A fitted model's guesses for real and hypothetical materials:

Task: estimate the ML-DFT-r2SCAN result for Li2TeSeO7 (space group P-1).
Answer: band gap pressure coefficient 53 meV/GPa

Task: estimate the ML-r²SCAN+rVV10 result for tetragonal Nb<sub>4</sub>O<sub>5</sub>(101) on top of orthorhombic Ta<sub>3</sub>N<sub>5</sub>(001).
Answer: shortest distance across the interface 2.0 angstrom

Q: What does ML-DFT-r2SCAN give for Sn<sub>3</sub>Ga<sub>4</sub>AgCa<sub>2</sub> (space group P-4m2)?
A: The interband contribution to ε<sub>2</sub> at 2 eV is 25.

Q: What does ML-DFT-r2SCAN give for potassium magnesium hydride (KMgH<sub>3</sub>) (space group R-3m)?
A: The effective mass of the hole polaron is 1.9 m0.

Task: estimate the ML-r²SCAN+rVV10 and r²SCAN result for CuSrBaP<sub>2</sub> (space group Cmc2<sub>1</sub>).
Answer: highest longitudinal piezoelectric charge constant d 11 pC/N

Task: estimate the ML-DFT-r2SCAN result for Pd<sub>3</sub>Cu<sub>4</sub>Tl<sub>21</sub>O<sub>3</sub> (space group R-3m).
Answer: Drude plasma energy (maximum over directions) 3.1 eV

Q: What does ML-DFT-r2SCAN give for Rh<sub>3</sub>Ti<sub>18</sub>ScHf<sub>2</sub> (space group I4/mmm)?
A: The C<sub>33</sub> is 166 GPa.

Q: What does ML-r²SCAN+rVV10 and r²SCAN give for Sb<sub>2</sub>B<sub>3</sub>N<sub>3</sub>Te<sub>2</sub>S (space group P321)?
A: The largest ω<sub>LO</sub> among the polar modes is 1364 cm^-1.

Task: estimate the ML-DFT-r2SCAN result for YCuSi (space group Pmmm).
Answer: Poisson's ratio 0.25

Q: What does ML-DFT-r2SCAN give for Hf<sub>3</sub>SeIr<sub>12</sub> (space group P4/mmm)?
A: The reflectivity at the bottom of the spectral dip is 49 %.

Task: estimate the ML-r²SCAN+rVV10 shifted to the HSE06 gap result for C<sub>15</sub>H<sub>13</sub>S<sub>2</sub>FN<sub>2</sub>O<sub>3</sub> (space group P-1).
Answer: long-wavelength limit of the optical refractive index n<sub>∞</sub> 1.8

Q: What does ML-r²SCAN+rVV10 with HSE06 band edges give for interstitial Sb in Ca2ZnSb2 (space group Ibam) (in the growth that favours it most) (remark: further charges may be stable)?
A: The ΔE<sub>f</sub>(q = +1) with the Fermi energy at the VBM is 2.2 eV.